Neural-network predictions for materials that may not exist (not first-principles results):

Crystal, Space group, Case, Theory, Remark, Result
Ba7Mn9Mo2O28, C2/m, "point defect Vac_O (q = 0), under oxygen-rich conditions", ML-r2SCAN+U, -, E_f 2.3 eV
Ti2Ru2Pb(100) surface, P4/mbm, -, ML-r²SCAN, -, specific surface energy 1.6 J/m²
2L-V2Se, -, -, ML-r2SCAN+rVV10, this method failed a lab check, W_sep 0.49 J/m²
"amorphous SiO2/HfO2 with a mixed-oxide dipole layer (75% Nb, 25% Sc)", -, -, ML-r²SCAN, a learned potential made the glass; this method failed a lab check; the HfO2 is largely crystalline, ΔVt -0.14 V